Estimates, from a fitted model

Columns: ML-estimated C44 [GPa]; ML-estimated average atomic volume [Å³]; ML-estimated room-temperature thermal conductivity [W/(m K)]; ML-estimated compression modulus [gigapascals]
Au2O13, 7.5 14.42 2.86 14.8
Nb0.05Ni0.95O, 91 9.31 15.1 190
Ti3Ge, 59 16.29 12.5 119
KCaF3, 20.5 16.75 4.44 50
O0.7Mn0.3Ge, 34.6 16.53 4.69 69
Mo2N3, 160 10.31 33.0 308
B4.222C0.7N0.3, 161 7.50 52 210
RuCa (space group Pm-3m, No. 221), 27.3 22.1 36.5 76